Approximate values: calculated results with some random noise added.

In this work, the valence band offset Ev(GaSb) − Ev(In0.0625Al0.9375Sb) for GaSb/In0.0625Al0.9375Sb on GaSb(001) at the approximate HSE06 with spin–orbit coupling level is 0.3 eV.
Note on nickel interstitial migration in θ-Al2O3 (net charge 0): 3D migration energy Em (upper bound) with approximate r²SCAN is about 2.09 eV.
We consider Mg on Hf's site next to interstitial H in monoclinic HfO2 (P21/c), for which the approximate r²SCAN association energy (Mg(Hf)′′ + H(i)^• -> (Mg(Hf)–H(i))′, energy cost of separating the pair) is about 0.86 eV.
If you need the per-defect segregation energy for the (10-13) ruthenium grain boundary containing an interstitial sulfur impurity in cavity 1, approximate HSE06 (Ansatz, on a learned potential's structure, coarse mesh) gives about -1.13 eV.
If you need the W_sep for Cmcm NaAlF4(010) on P-31m CaSb2O6(10-12), approximate r²SCAN+rVV10 gives 0.8 J/m².
In the approximate r²SCAN+rVV10 description of monolayer GeSe on an Ir(100) electrode (remark: the sheet didn't stay whole), the work of separation without relaxation is 3.85 J/m².
The per-defect segregation energy for a Σ3(112) grain boundary in Mo with O in hole 2, in a 3-fold cell, according to approximate LDA (Quantum ESPRESSO, on a learned potential's structure, mesh ang: 32), is about -1.39 eV.
Approximate r²SCAN+rVV10 with HSE06 band edges | a PtSeTe/SnS van der Waals heterostructure | conduction band offset Ec(PtSeTe) − Ec(SnS) | -0.87 eV
What does approximate r²SCAN give for the E(d = 4.41 Å) − E(nearest pair) for q = -4 (lowest found) of the vacancy–nitrogen complex (V(Sc)–N(O)) in cubic Sc2O3? -0.8 eV.
At the approximate dielectric-dependent hybrid with spin–orbit coupling level, the valence band offset Ev(β-Al1.25Ga0.75O3) − Ev(β-Al1.5In0.25Ga0.25O3) for β-Al1.25Ga0.75O3/β-Al1.5In0.25Ga0.25O3 on β-Al1.5Ga0.5O3(−201) (remark: this method failed a lab check: barrier for holes) is about -0.15 eV.
Evaluating the segregation energy from bulk Si0.5Ge0.5 for Te in place of Ge or Si at the interface of Si0.5Ge0.5 on Si(001) (1.69×10¹⁴ per cm²) (remark: the alloy is an ordered stand-in) with approximate HSE gives -0.1 eV.
[approximate r²SCAN] The per-defect segregation energy for a Σ5(210) grain boundary in Cu with substitutional S at the loose site is -1.5 eV.
Approximate HSE puts the segregation energy from bulk GaAs for H_i at the GaAs/Ge(001) heterointerface (areal density 1.55 × 10¹⁴ cm⁻²) (remark: another sort of site lies lower) at about -0.49 eV.
The short answer is that the approximate HSE association energy (neutral defects, energy cost of separating the pair) for the hydrogen–aluminum complex (H(i)–Al(Ge)) in hexagonal GeO2 is about 4.59 eV.
The conduction band offset Ec(Al0.125Ga0.875As0.1875Sb0.8125) − Ec(Al0.375Ga0.625Sb) obtained with approximate HSE06 with spin–orbit coupling for the Al0.375Ga0.625Sb/Al0.125Ga0.875As0.1875Sb0.8125 heterojunction grown on InAs(001) is about -0.44 eV.
